Rough figures, taken from calculations and perturbed at random

Within approximate hybrid DFT (HSE06), the silicon-silicon pair (SiHf–SiHf) in polar orthorhombic HfO<sub>2</sub> (Pca2<sub>1</sub>) is found to have an E<sub>bind</sub> (Fermi level at the conduction band minimum, energy cost of separating the pair) of -0.42 eV.
Within approximate hybrid DFT (HSE06), the indium-fluorine pair (InSn–FO) in rutile SnO<sub>2</sub> is found to have an E<sub>bind</sub> (F<sub>O</sub><sup>+</sup> + In<sub>Sn</sub><sup>0</sup> ⇌ (F<sub>O</sub>–In<sub>Sn</sub>)<sup>+</sup>, energy cost of separating the pair) of 0.37 eV.
Within approximate hybrid DFT (HSE06), the phosphorus-gallium pair (PSi–GaSi) in zinc-blende Si<sub>0.5</sub>Ge<sub>0.5</sub> (an ordered alloy) (remark: Ga_Si–P_Si(0) can rearrange into a lower defect; P_Si(+1) can rearrange into a lower defect) is found to have an E<sub>bind</sub> (Ga<sub>Si</sub><sup>-</sup> + P<sub>Si</sub><sup>+</sup> ⇌ (Ga<sub>Si</sub>–P<sub>Si</sub>)<sup>0</sup>, energy cost of separating the pair) of 0.34 eV.
Within approximate hybrid DFT (HSE06), a vacancy of Si next to interstitial H in alpha-quartz SiO2 (P3221) (remark: v_Si–H_i(-3) may not be converged; the host may rearrange around v_Si(-2)) is found to have an E<sub>bind</sub> (V<sub>Si</sub><sup>2-</sup> + H<sub>i</sub><sup>-</sup> ⇌ (V<sub>Si</sub>–H<sub>i</sub>)<sup>3-</sup>, energy cost of separating the pair) of 6.15 eV.
The zirconium-zinc pair (ZrIn–ZnIn) in bixbyite In<sub>2</sub>O<sub>3</sub> (Ia-3) was studied in approximate hybrid DFT (HSE06) (remark: the host may rearrange around Zn_In(+1)), where its E<sub>bind</sub> (Zn<sub>In</sub><sup>+</sup> + Zr<sub>In</sub><sup>+</sup> ⇌ (Zn<sub>In</sub>–Zr<sub>In</sub>)<sup>2+</sup>, energy cost of separating the pair) equals -0.36 eV.
Within approximate hybrid DFT (HSE06), C on N's site next to C on N's site in wurtzite AlN (P63mc) (remark: C_N–C_N(+4) may not be converged) is found to have an E<sub>bind</sub> (C<sub>N</sub><sup>+</sup> + C<sub>N</sub><sup>3+</sup> ⇌ (C<sub>N</sub>–C<sub>N</sub>)<sup>4+</sup>, energy cost of separating the pair) of 4.13 eV.
Zr on Y's site next to Zr on Y's site in cubic Y2O3 (Ia-3) was studied in approximate hybrid DFT (HSE06), where its E<sub>bind</sub> (Zr<sub>Y</sub><sup>-</sup> + Zr<sub>Y</sub><sup>-</sup> ⇌ (Zr<sub>Y</sub>–Zr<sub>Y</sub>)<sup>2-</sup>, energy cost of separating the pair) equals 0.02 eV.
N on C's site next to interstitial O in 4H-SiC (P63mc) was studied in approximate hybrid DFT (HSE06), where its E<sub>bind</sub> (Fermi level at the conduction band minimum, energy cost of separating the pair) equals 1.46 eV.
The copper-lanthanum pair (Cu<sub>i</sub>–La<sub>Al</sub>) in α-Al<sub>2</sub>O<sub>3</sub> was studied in approximate hybrid DFT (HSE06), where its E<sub>bind</sub> (neutral pair from neutral constituents, energy cost of separating the pair) equals 0.2 eV.
Bi on Si's site next to Se on Si's site in diamond cubic Si (Fd-3m) was studied in approximate hybrid DFT (HSE06), where its E<sub>bind</sub> (neutral pair from neutral constituents, energy cost of separating the pair) equals 0.43 eV.
Within approximate hybrid DFT (HSE06), the tungsten-fluorine pair (WHf–FO) in ordered Hf<sub>0.5</sub>Zr<sub>0.5</sub>O<sub>2</sub> (Pc) (an ordered alloy) is found to have an E<sub>bind</sub> (F<sub>O</sub><sup>+</sup> + W<sub>Hf</sub><sup>2+</sup> ⇌ (F<sub>O</sub>–W<sub>Hf</sub>)<sup>3+</sup>, energy cost of separating the pair) of -0.64 eV.
The zinc-carbon pair (ZnIn–CP) in zinc-blende InP (F-43m) was studied in approximate hybrid DFT (HSE06), where its E<sub>bind</sub> (C<sub>P</sub><sup>-</sup> + Zn<sub>In</sub><sup>-</sup> ⇌ (C<sub>P</sub>–Zn<sub>In</sub>)<sup>2-</sup>, energy cost of separating the pair) equals -0.75 eV.